# Values estimated by a neural network (not first-principles results)

formula & symmetry & theory & remark & result \\
\hline
CuMgAs₂O₇ & P2₁/c & ML-DFT-r2SCAN & - & hole effective mass 15.5 mₑ \\
GaSb/In₀.₁₈₇₅Al₀.₈₁₂₅As₀.₃₇₅Sb₀.₆₂₅ heterostructure on InAs₀.₆₂₅Sb₀.₃₇₅(001) & - & ML-HSE06 + spin-orbit coupling & this method failed a lab check & band offset CBM(In₀.₁₈₇₅Al₀.₈₁₂₅As₀.₃₇₅Sb₀.₆₂₅) − CBM(GaSb) 0.42 eV \\